{"compound": "non-crystalline Ag12Se88", "method": "ML-r2SCAN+rVV10", "remark": "a learned potential made the glass", "material density [g/cc]": 4.95}
{"compound": "InxGa1−xP (x = 0.6875)/Zn0.8125Mg0.1875S0.1875Se0.8125 heterojunction, pseudomorphic on GaAs(001)", "method": "ML-HSE06+SOC", "remark": "this method failed a lab check", "conduction band offset ΔEc (positive if lower in In0.6875Ga0.3125P) [eV]": 0.22}
{"compound": "I4/mmm VNi3(112) on F-43m CdSe(110)", "method": "ML-r2SCAN+rVV10 with HSE06 band edges", "remark": "this method failed a lab check", "ΦBn [eV]": -0.40}
{"compound": "Ba2Mg7H18", "space_group": "P-1", "method": "ML-r²SCAN", "effective mass of holes [mₑ]": 1.75}
{"compound": "U2O(YO4)2", "space_group": "Cmce", "method": "ML-r2SCAN+U and HSE06", "static dielectric constant ε0": 15.4}
{"compound": "Sr2MgNiIr4O12", "space_group": "P21/m", "method": "ML-r²SCAN", "shear modulus μ [GPa]": 50}
{"compound": "Bi2Se3 monolayer/Ir(111)", "method": "ML-r2SCAN+rVV10 with HSE06 band edges", "remark": "this method failed a lab check", "ΦBn [eV]": -0.64}
{"compound": "non-crystalline Si26B56N18 (2.439 g/cm3)", "method": "ML-r²SCAN", "remark": "a learned potential made the glass", "static dielectric constant": 16.3}
{"compound": "Ir15Ge", "space_group": "Cmmm", "method": "ML-r²SCAN", "predicted band gap Eg [eV]": 0.00}
{"compound": "SiGe with an a-Ta0.6Lu0.4O1.8N0.2 overlayer", "method": "ML-r2SCAN with hybrid band edges", "remark": "a learned potential made the glass; this method failed a lab check", "conduction band offset ΔEc (positive if lower in SiGe) [eV]": 1.29}
{"compound": "Nb4FeSi", "space_group": "P4/mcc", "system": "Fe–Si exchange defect, charge: 0", "method": "ML-r²SCAN", "swap energy ΔE_swap for two nearby atoms [eV]": 0.20}
{"compound": "Rh2TiIn", "space_group": "C2/m", "method": "ML-r²SCAN", "incompressibility [GPa]": 188}
{"compound": "KLiGdNbO5", "space_group": "P4/nmm", "method": "ML-HSE06", "predicted band gap Eg [eV]": 4.65}
{"compound": "KLiSe", "space_group": "P4/nmm", "method": "ML-r2SCANh", "static dielectric constant ε0": 7.5}
{"compound": "KLaSb2S7", "space_group": "P2_1/c", "method": "ML-r²SCAN", "incompressibility [GPa]": 24.5}
{"compound": "Cs3PO4", "space_group": "R-3m", "method": "ML-r²SCAN", "formation energy from the elements [eV/atom]": -2.32}